Calculated results with some random noise added

approximate r²SCAN predicts that interstitial hydrogen (H<sub>i</sub>) diffusion in orthorhombic yttrium trifluoride (+1 charge state) has a migration barrier (within the (0 1 0) plane) of 0.4 eV.
approximate HSE predicts that the fluorine–hydrogen complex (F<sub>O</sub>–H<sub>i</sub>) in wurtzite beryllia has a binding energy (positive if they attract) (F_O(-1) + H_i(-1) → F_O–H_i(-2)) of 0.14 eV.
approximate r²SCAN predicts that Ru migration by the interstitial mechanism in Al2O3 (R-3c) (corundum, charge +2) (remark: At the highest saddle the closed shell isn't the lowest electronic state) has a migration barrier (along [0 0 1]) of 4.85 eV.
approximate HSE gives Y on Hf's site in HfO2 (Pca21) a transition level above valence band (0/-1) of 0.96 eV.
approximate HSE predicts that Nb on W's site next to P on Se's site in 2H-WSe2 (P63/mmc) has a transition level above valence band (-1/-2) of 0.35 eV.
approximate r²SCAN predicts that Ag migration by the vacancy mechanism in Au (Fm-3m) (fcc, on Au's site, paired with a vacancy of Au) has a migration barrier (in all three dimensions) of 0.19 eV.
approximate HSE predicts that the carbon–magnesium complex (CSi–MgSi) in 4H-silicon carbide has a transition level above valence band (0/-1) of 0.53 eV.
approximate HSE predicts that N on P's site next to N on P's site in zinc-blende GaP (F-43m) has a binding energy (positive if they attract) (N_P(0) + N_P(0) + e⁻ → N_P–N_P(-1)) of 0.21 eV.
approximate HSE predicts that the antimony–selenium complex (SbSi–SeSi) in diamond cubic silicon (#227) has a binding energy (positive if they attract) (Sb_Si(+1) + Se_Si(+1) → Sb_Si–Se_Si(+2)) of -0.41 eV.
approximate HSE predicts that the beryllium–vacancy complex (BeB–VB) in cubic boron arsenide has a binding energy (positive if they attract) (Be_B(-1) + v_B(-1) → Be_B–v_B(-2)) of 0.09 eV.
approximate HSE gives the gallium–phosphorus complex (GaSi–PGe) in zinc-blende Si<sub>0.5</sub>Ge<sub>0.5</sub> (ordered mixed crystal) a binding energy (positive if they attract) (between neutral defects) of 1.47 eV.
approximate HSE predicts that the magnesium–vacancy pair (MgC–VC) in cubic diamond (carbon) has a binding energy (positive if they attract) (Mg_C(-1) + v_C(-1) → Mg_C–v_C(-2)) of 7.38 eV.